* Sn2MoO7 in I-42d: ML-DFT-HSE06 ion-clamped dielectric constant 3.80
* NH4N5 in Cmcm: ML-DFT-HSE06 ion-clamped dielectric constant 2.57
* monoclinic Ba2NiHfO6 in Pc: ML-DFT-HSE06 ion-clamped dielectric constant 5.54
* monoclinic C14H19BO4 in P21: ML-DFT-r2SCAN ion-clamped dielectric constant 2.59
* orthorhombic ordered Cs1.5Rb1.5AcU2O9 in Pnnm: ML-DFT-r2SCAN ε_∞ (r2SCAN) 3.68
* monoclinic Sn4SiSe6 in Cc: ML-DFT-r2SCAN ε_∞ (r2SCAN) 10.1
* rhombohedral Ca2NiMoO6 in R3: ML-DFT-HSE06 ion-clamped dielectric constant 4.64
* FeF3 in R-3c: ML-r2SCAN+U and HSE06 ion-clamped dielectric constant 2.54
* orthorhombic ordered ZnSi0.25Ge0.75SbP in P21212: ML-DFT-r2SCAN ε_∞ (r2SCAN) 13.0
* orthorhombic ordered Sr0.5Ca0.5VO4 in Pnma: ML-r2SCAN+U ion-clamped dielectric constant 3.34
* orthorhombic Cs2Li2BeAl2As4 in Ibam: ML-HSEsol ion-clamped dielectric constant 6.43
* orthorhombic KDyZnSe3 in Cmcm: ML-DFT-HSE06 ion-clamped dielectric constant 5.04